Machine-learning estimates, not calculations

When C replacing Si paired with a vacant Zr site in zircon-type ZrSiO₄ is calculated with estimated HSE06, the binding energy for C_{Si}× + Vac_{Zr}• → (C_{Si}–Vac_{Zr})• (energy released on pairing) is 1.26 eV.